Properties predicted by machine learning for known or invented materials (not calculations)

[ML-r²SCAN+rVV10 with HSE06 band edges] In (001)/ML PbI₂ junction (remark: this method failed a lab check): Ec − EF at the interface = -0.20 eV
[ML-r²SCAN+rVV10 with HSE06 band edges] ZrSiSe/ML MoTe₂ junction (remark: this method failed a lab check): Ec − EF at the interface = 1.16 eV